Properties predicted by machine learning for known or invented materials:

Within ML-r2SCAN+rVV10, SnSb2Te3 (Immm, no. 71) is found to have an estimated band gap of 0.00 eV. Within ML-hybrid DFT (HSE06), C36H44 (P2/m, no. 10) is found to have a formation energy of -0.05 eV/atom. a-HfO2-CaO (molar ratio 62:38) was studied in ML-DFT (r2SCAN) (remark: a learned potential made the glass), where its static dielectric constant equals 16.5. Within ML-r2SCAN+U, Ba2Zn3F10 (C2/m) is found to have an electron effective mass of 0.50 m_e.